ML estimates for known or invented materials (not calculations):

When amorphous Al56Ni26Si18 oxide is calculated with ML-r2SCAN with HSE06's shift (remark: a learned potential made the glass; this method failed a lab check), the predicted Tauc gap is 4.80 eV.
We ran ML-r2SCAN with HSE06's shift on non-crystalline Te-Sb-Sn-Se (33 at.% Sb, 20 at.% Sn and 9 at.% Se, balance Te) (remark: a learned potential made the glass; this method failed a lab check) and found that its predicted Tauc gap is 0.45 eV.
We ran ML-r2SCAN with HSE06's shift on non-crystalline Sn-O-N (N/(N+O) = 0.71) (remark: a learned potential made the glass; this method failed a lab check) and found that its predicted Tauc gap is 1.47 eV.
We ran ML-r2SCAN with HSE06's shift on non-crystalline Hf-Li-O (cation ratio Hf:Li = 61:39) (remark: a learned potential made the glass; this method failed a lab check) and found that its predicted Tauc gap is 5.57 eV.